# Learned estimates of DFT results

We ran ML-DFT (r2SCAN) on Mn$_{3}$S$_{4}$ [#65] and found that its resistivity times mean free path along worst axis is 51 ×10⁻¹⁶ Ω m².
We ran ML-DFT (r2SCAN) on Zr$_{4}$InIr$_{2}$ [#166] and found that its resistivity times mean free path along worst axis is 21.8 ×10⁻¹⁶ Ω m².
We ran ML-DFT (r2SCAN) on SiZr$_{3}$Ir$_{2}$ [#26] and found that its resistivity times mean free path along worst axis is 31.4 ×10⁻¹⁶ Ω m².
When La2TiIr5B2 [P4/mbm] is calculated with ML-DFT (r2SCAN), the resistivity times mean free path along worst axis is 52 ×10⁻¹⁶ Ω m².
We ran ML-DFT (r2SCAN) on Y$_{4}$Fe$_{12}$CuMo [#1] and found that its resistivity times mean free path along worst axis is 33.2 ×10⁻¹⁶ Ω m².
We ran ML-DFT (r2SCAN) on VCr$_{2}$Rh$_{9}$ [#123] and found that its resistivity times mean free path along worst axis is 11.1 ×10⁻¹⁶ Ω m².
We ran ML-DFT (r2SCAN) on AgZn2Ga4 [P1] and found that its resistivity times mean free path along worst axis is 19.4 ×10⁻¹⁶ Ω m².
We ran ML-DFT (r2SCAN) on La$_{2}$Ge$_{2}$Rh$_{3}$B$_{4}$ [#6] and found that its resistivity times mean free path along worst axis is 46.1 ×10⁻¹⁶ Ω m².
We ran ML-r²SCAN+rVV10 on La$_{6}$GeTeAsSe$_{5}$ [#12] and found that its resistivity times mean free path along worst axis is 43.8 ×10⁻¹⁶ Ω m².
We ran ML-r²SCAN+rVV10 on TaTe2 [R3m] and found that its resistivity times mean free path along worst axis is 153 ×10⁻¹⁶ Ω m².
We ran ML-DFT (r2SCAN) on IrRh$_{2}$Co$_{3}$ [#123] and found that its resistivity times mean free path along worst axis is 10.5 ×10⁻¹⁶ Ω m².
We ran ML-r²SCAN+rVV10 on Nb$_{2}$RuS$_{4}$ [#2] and found that its resistivity times mean free path along worst axis is 86 ×10⁻¹⁶ Ω m².